Formula, Symmetry, System, Functional, Result
K3BiO3, I-43m, -, ML-r²SCAN, piezoelectric voltage constant g_33 maximized over crystal orientation 9 mV m/N
Ir2Ni3O18Pt3Rh4, P3, -, ML-r2SCAN+U, predicted derivative of the band gap with respect to ln V -2.19 eV
O7PY3, P2, -, ML-r²SCAN, c-axis hole effective mass 5.1 m_0
Mg3Si9S36C, R3m, -, ML-r²SCAN, density 2.03 g/cm^3
BaNd4O8Sr, Pmc2_1, -, ML-r²SCAN, RI 2.02
Al4CaRh, Cmcm, -, ML-r²SCAN, reflectance at 633 nm 63.3 %
Ga2Ge2Nb3V, P3m1, -, ML-r²SCAN, λ × ρ_0 24.3 ×10⁻¹⁶ Ω m²
Cu2InSbS4, Pm, -, ML-r2SCAN+rVV10, VB1–VB2 splitting 0.146 eV
ZrY2Ge6, P6/mmm, -, ML-r²SCAN, plasmonic figure of merit −ε′/ε″ at 633 nm 0.30
AlCa3InP4, Pnnm, at 300 K, ML-r2SCAN+rVV10, phonon frequency at which cumulative κ_lat reaches 90% of the total 165 cm-1
SrLi4MgCd2Br6Cl6, R3, -, ML-r2SCAN with spin–orbit coupling, magnitude of the valence-band spin splitting 2.86 meV
CaYb2, I4/mmm, -, ML-r²SCAN, interband contribution to ε_2 at 2 eV 10.3